Surrogate-model predictions

We ran surrogate r²SCAN+rVV10 on I4/mcm BaTe2(112) on P-4m2 AlGaAs2(100) [zincblende (110)] and found that its work of separation is 0.76 J/m².

We ran surrogate r²SCAN+rVV10 on P6/mmm YbSi2(10-11) on Pm-3m ThTe(100) and found that its work of separation is 2.57 J/m².

When hexagonal Tc(0001) on cubic Ge(100) is calculated with surrogate r²SCAN+rVV10 (remark: this method failed a lab check: work of separation), the work of separation is 2.78 J/m².

When P6/mmm NbB2(0001) on Fm-3m SrO(100) is calculated with surrogate r²SCAN+rVV10 (remark: this method failed a lab check: work of separation), the work of separation is 1.18 J/m².